Compound & Symmetry & Functional & Refractive index at 589 nm \\
\hline
Mg$_2$ZnTe$_3$ & Cmc2$_1$ & an ML model of an independent-particle absorption spectrum (r2SCAN, shifted to HSE06's gap) & 2.56 \\
CsLiZnS$_2$ & I-4m2 & ML-r2SCAN+rVV10 shifted to the HSE06 gap & 2.15 \\
Be$_7$Ga$_2$S$_{10}$ & R-3m & ML-r2SCAN+rVV10 shifted to the HSE06 gap & 2.38 \\
Y(SeO$_4$)F & C2/m & ML-r2SCAN shifted to the HSE06 gap & 1.67 \\
AlTa3(VO4)6 & R3 & ML-r2SCAN shifted to the HSE06 gap & 2.09 \\
La$_3$YTl$_4$SbRhS$_9$ & I-4m2 & ML-r2SCAN+rVV10 shifted to the HSE06 gap & 3.56 \\
Ca$_2$LaNpO$_6$ & R-3 & ML-r2SCAN shifted to the HSE06 gap & 1.98 \\
Cs2AgAlP2 & Ibam & ML-r2SCAN shifted to the HSE06 gap & 3.13 \\
C$_{16}$F$_{18}$CuN$_4$O$_{12}$ & P-1 & ML-r2SCAN+rVV10 shifted to the HSE06 gap & 1.64 \\
K$_2$HfOF$_4$ & Pbam & ML-r2SCAN shifted to the HSE06 gap & 1.54 \\
La4PdO7 & C2/m & ML-r2SCAN shifted to the HSE06 gap & 2.27 \\
C14H18MgO & C2/c & ML-r2SCAN+rVV10 shifted to the HSE06 gap & 1.73 \\
CrMnTiO$_6$ & P4$_2$nm & ML-r2SCAN+U shifted to the HSE06 gap & 3.46 \\
Na$_2$SrCaSb$_2$ & P-3m1 & ML-r2SCAN+rVV10 shifted to the HSE06 gap & 3.82 \\
C$_{20}$H$_{32}$Ag$_2$N$_6$O$_6$Se$_2$ & P-1 & ML-r2SCAN+rVV10 shifted to the HSE06 gap & 1.77 \\
Ba$_2$In$_3$Ag$_3$PdO$_9$ & P-1 & ML-r2SCAN+rVV10 shifted to the HSE06 gap & 2.34 \\
Cs$_3$Rb$_3$Zn$_6$GaS$_8$ & P2$_1$/m & ML-r2SCAN+rVV10 shifted to the HSE06 gap & 2.27 \\
Fr$_{12}$LiAuI$_8$Br$_{10}$ & C2/m & ML-r2SCAN+rVV10 shifted to the HSE06 gap & 1.94 \\
Cs2FeRhSe4 & Immm & ML-r2SCAN+rVV10 shifted to the HSE06 gap & 3.16 \\
Mg$_2$CuScO$_4$ & P2/m & ML-r2SCAN shifted to the HSE06 gap & 2.03 \\
Lu$_2$OSe$_2$ & Cmc2$_1$ & ML-r2SCAN shifted to the HSE06 gap & 2.63 \\
Ba$_3$Ca$_2$Lu$_2$Mn$_2$O$_{12}$ & P-3m1 & ML-r2SCAN shifted to the HSE06 gap & 2.17 \\
LiCsTcF$_6$ & P-31c & ML-r2SCAN shifted to the HSE06 gap & 1.49 \\
Hg$_2$IrCuBr$_4$ & Pmn2$_1$ & ML-r2SCAN+rVV10 shifted to the HSE06 gap & 2.86 \\